Surrogate-model predictions

We ran ML-predicted HSE on Ge migration by the interstitial mechanism in ZnS in F-43m (zinc-blende, charge +1) and found that its migration barrier is 0.84 eV.
When oxygen-vacancy-assisted migration of oxygen-site sulfur in tetragonal ZrO<sub>2</sub> in P4<sub>2</sub>/nmc (2+ charge state) is calculated with ML-r²SCAN, the migration barrier is 1.58 eV.
When oxygen-vacancy-assisted migration of oxygen-site phosphorus in monoclinic HfO<sub>2</sub> in P2<sub>1</sub>/c (3+ charge state) is calculated with ML-estimated HSE, the migration barrier is 2.47 eV.
We ran ML-estimated r²SCAN on cobalt diffusing interstitially in zircon-type HfSiO<sub>4</sub> in I4<sub>1</sub>/amd (3+ charge state) and found that its migration barrier is 1.1 eV.